Estimated by a model fitted to DFT

TaNi3 (010) on a rhombohedral indium monoselenide (0001) substrate
functional: ML-r2SCAN+rVV10
remark: this method failed a lab check: work of separation
work of separation: 1.59 J m-2

hafnium nitride (100) on a pentatungsten trisilicide (110) substrate
functional: ML-r2SCAN+rVV10
work of separation: 2.9 J m-2

palladium diarsenide (100) on a Sr3As4 (110) substrate
functional: ML-r2SCAN+rVV10
remark: this method failed a lab check: work of separation
work of separation: 1.17 J m-2

NbRu (111) on an yttrium disilicate (110) substrate
functional: ML-r2SCAN+rVV10
remark: this method failed a lab check: work of separation
work of separation: 1.77 J m-2

Cu2SnTe3 (101) on a FeAl6 (001) substrate
functional: ML-r2SCAN+rVV10
work of separation: 1.65 J m-2

thorium (100) on a niobium pentoxide (111) substrate
functional: ML-r2SCAN+rVV10
remark: this method failed a lab check: work of separation
work of separation: 2.93 J m-2

Fm-3m ThO2(111) on Cmc21 Al4CO4(110)
functional: ML-r2SCAN+rVV10
work of separation: 1.32 J m-2

Pm-3m ErMg(100) on P-3m1 BaMg2As2(0001)
functional: ML-r2SCAN+rVV10
remark: this method failed a lab check: work of separation
work of separation: 1.53 J m-2

indium (101) on a La2Pd2O5 (110) substrate
functional: ML-r2SCAN+rVV10
remark: this method failed a lab check: work of separation
work of separation: 1.23 J m-2

cubic cadmium sulfide (110) on a barium hexafluoronickelate(IV) (11-20) substrate
functional: ML-r2SCAN+rVV10
work of separation: 0.42 J m-2

cubic lead titanate (100) on a Sr3P2O8 (0001) substrate
functional: ML-r2SCAN+rVV10
work of separation: 0.83 J m-2

potassium (110)/Si-terminated pentamolybdenum trisilicide (110)
functional: ML-r2SCAN+rVV10
remark: this method has passed no lab check, and failed one on pairs that react
work of separation: 1.09 J m-2

titanium hydride (101) on an yttrium fluorosulfide (0001) substrate
functional: ML-r2SCAN+rVV10
remark: this method failed a lab check: work of separation
work of separation: 0.65 J m-2

yttrium platinum antimonide (110) on a potassium hexafluorosilicate (110) substrate
functional: ML-r2SCAN+rVV10
work of separation: 0.42 J m-2

SiC2N4 (100) on a Ca4Sb2O (001) substrate
functional: ML-r2SCAN+rVV10
work of separation: 0.66 J m-2

P4/mmm MnAl(001) on Cmc21 Si2N2O(100)
functional: ML-r2SCAN+rVV10
remark: this method failed a lab check: work of separation
work of separation: 2.71 J m-2

Fd-3m Bi2Ir2O7(111) on R-3m BaSiF6(11-20)
functional: ML-r2SCAN+rVV10
remark: this method failed a lab check: work of separation
work of separation: 0.57 J m-2

ZrRh3 (100) on an iron diarsenide (101) substrate
functional: ML-r2SCAN+rVV10
remark: this method failed a lab check: work of separation
work of separation: 3.57 J m-2

P42/mnm CrO2(101) on Pnma Cr3C(001)
functional: ML-r2SCAN+rVV10
work of separation: 4.29 J m-2

Mo(110) on VN(110) (rock salt structure)
functional: ML-r2SCAN+rVV10
remark: this method has passed no lab check, and failed one on pairs that react
work of separation: 4.35 J m-2

MgPd (110) on a NaRhO2 (10-14) substrate
functional: ML-r2SCAN+rVV10
remark: this method failed a lab check: work of separation
work of separation: 1.85 J m-2

zirconium oxysulfide (110) on a calcium orthostannate (010) substrate
functional: ML-r2SCAN+rVV10
work of separation: 1.95 J m-2

SrMg (111) on a Mo3Ge (111) substrate
functional: ML-r2SCAN+rVV10
work of separation: 2.44 J m-2

nickel oxide (100) on a HgCdO2 (11-1) substrate
functional: ML-r2SCAN+rVV10
work of separation: 1.1 J m-2